ML estimates (not first-principles results)

With ML-r2SCAN meta-GGA, we obtain for the (112̄0) surface plane of Zr₉Ta₇N₂₄ [R3, No. 146] a surface energy of 1.62 J/m². With ML-r2SCAN meta-GGA, we obtain for the (122) surface plane of Na₆Ca₆P₄Se₆O₃₇ [P1, No. 1] a surface energy of 0.50 J/m². Calculations on the (01-18) surface of Hf5Sn2C3 [R-3m] with ML-r2SCAN meta-GGA yield a surface energy of 2.00 J/m². Calculations on the (211) surface plane of Ba₆Na₂Zn₃H₂O₉ [I4₁22, No. 98] with ML-r2SCAN meta-GGA yield a surface energy of 0.74 J/m². With ML-r2SCAN meta-GGA, we obtain for the (101̄1) surface plane of La₂RhPt₃ [R3̄m, No. 166] a surface energy of 1.40 J/m². Calculations on the (110) surface plane of ordered CuAlSe₀.₅S₁.₅ [C2, No. 5] with ML-r2SCAN+rVV10 yield a surface energy of 0.73 J/m². With ML-r2SCAN+rVV10, we obtain for the (001) surface of CdBeSe2 [P41212] a surface energy of 0.52 J/m². Calculations on the (101̄0) surface plane of WZn₂ [P6₃/mmc, No. 194] with ML-r2SCAN meta-GGA yield a surface energy of 2.10 J/m². Calculations on the (103) surface plane of Sr₂Ca₂P₂S [I4/mmm, No. 139] with ML-r2SCAN meta-GGA yield a surface energy of 0.70 J/m². With ML-r2SCAN+rVV10, we obtain for the (112̄2) surface plane of Na₄MgTi₄Te₉ [P3m1, No. 156] a surface energy of 0.50 J/m². Calculations on the (001) surface plane of BaCu₃Sb [Pmma, No. 51] with ML-r2SCAN meta-GGA yield a surface energy of 0.50 J/m². With ML-r2SCAN+rVV10, we obtain for the (010) surface plane of K₂TiP₂ [Ibam, No. 72] a surface energy of 0.31 J/m². With ML-r2SCAN meta-GGA, we obtain for the (110) surface plane of MgInBiSnN₄ [Pc, No. 7] a surface energy of 1.06 J/m². Calculations on the (11-2) surface of AsTcO5 [C2/c] with ML-r2SCAN meta-GGA yield a surface energy of 0.26 J/m². With ML-r2SCAN meta-GGA, we obtain for the (11̄0) surface plane of LiAg₁₅Al₁₆Se₈S₂₄ [P1, No. 1] a surface energy of 0.53 J/m². With ML-r2SCAN meta-GGA, we obtain for the (102) surface plane of Tl₄PbTe₃ [I4/mcm, No. 140] a surface energy of 0.23 J/m². Calculations on the (001) surface of CsPu2Te3 [P4/mmm] with ML-r2SCAN meta-GGA yield a surface energy of 0.30 J/m². With ML-r2SCAN meta-GGA, we obtain for the (112̄2) surface plane of Li₃Sr₂CaBi₃ [P6₃/mcm, No. 193] a surface energy of 0.62 J/m². Calculations on the (101̄0) surface plane of dicesium disulfide (Cs₂S₂) [P6̄2m, No. 189] with ML-r2SCAN+rVV10 yield a surface energy of 0.30 J/m². Calculations on the (11-20) surface of YKTe2 [P3m1] with ML-r2SCAN+rVV10 yield a surface energy of 0.53 J/m². Calculations on the (112̄0) surface plane of Ir₂SnSe [P6̄m2, No. 187] with ML-r2SCAN meta-GGA yield a surface energy of 1.07 J/m². Calculations on the (311) surface plane of In₃S₂Be [Fd3̄m, No. 227] with ML-r2SCAN meta-GGA yield a surface energy of 0.20 J/m². Calculations on the (010) surface plane of Ti₅TaScBeO [Pmn2₁, No. 31] with ML-DFT (PBEsol) yield a surface energy of 2.02 J/m². With ML-r2SCAN meta-GGA, we obtain for the (202̄1) surface plane of Ti₄Nb₂C₅ [P6̄m2, No. 187] a surface energy of 2.44 J/m².